Estimated by a model fitted to DFT

Formula  Theory  Work of separation [J/m²]
TlInSe₂(100) deposited on TlErS₂(0001)  ML-r²SCAN+rVV10  0.2
Pm-3m TbMg(100) on P63/mmc Ta3AlC2(0001)  ML-r²SCAN+rVV10  3.29